Surrogate-model predictions

* hexagonal AuSn(10-11) on cubic ScSb(100): estimated r2SCAN+rVV10 work of separation 1.15 J/m²
* tetragonal WO3(001) on ferroelectric orthorhombic HfO2(110): estimated r2SCAN+rVV10 work of separation 0.72 J/m²
* spinel MgSc2S4(110) on orthorhombic perovskite GdGaO3(001): estimated r2SCAN+rVV10 work of separation 1.37 J/m²
* Cu3Au(111) on WSi2(110) (molybdenum disilicide structure): estimated r2SCAN+rVV10 (remark: this method has passed no lab check, and failed one on pairs that react) work of separation 3.16 J/m²
* cubic RuAl(100) on tetragonal CuAlS2(101): estimated r2SCAN+rVV10 (remark: this method failed a lab check: work of separation) work of separation 2.88 J/m²
* monoclinic TiO(20-1) on cubic PbS(100): estimated r2SCAN+rVV10 (remark: this method failed a lab check: work of separation) work of separation 1.53 J/m²
* hexagonal close-packed Os(0001) on B1 NdS(100): estimated r2SCAN+rVV10 work of separation 2.42 J/m²
* cubic RuSi(100) on orthorhombic Ag2GeS3(110): estimated r2SCAN+rVV10 work of separation 1.8 J/m²
* Im-3m Li(110) on I4/mmm La2BiO2(103): estimated r2SCAN+rVV10 work of separation 1.1 J/m²
* cubic GaSb(111)A on hexagonal SrAgP(0001): estimated r2SCAN+rVV10 work of separation 1.43 J/m²
* hexagonal Zr(10-11) on hexagonal close-packed Os(10-11): estimated r2SCAN+rVV10 work of separation 5.55 J/m²
* Fm-3m Cu(100) on P-1 CaGe2O5(10-1): estimated r2SCAN+rVV10 (remark: this method failed a lab check: work of separation) work of separation 1.53 J/m²
* cubic ScPt(111) on monoclinic ScTaO4(010): estimated r2SCAN+rVV10 (remark: this method failed a lab check: work of separation) work of separation 1.52 J/m²
* trigonal HfTe2(0001) on rhombohedral Bi(01-12): estimated r2SCAN+rVV10 work of separation 0.3 J/m²
* Fd-3m ZrMo2(100) on R-3c PrAlO3(01-12): estimated r2SCAN+rVV10 (remark: this method failed a lab check: work of separation) work of separation 2.59 J/m²
* tetragonal TiSb2(110) on tetragonal FePt(100): estimated r2SCAN+rVV10 work of separation 3.42 J/m²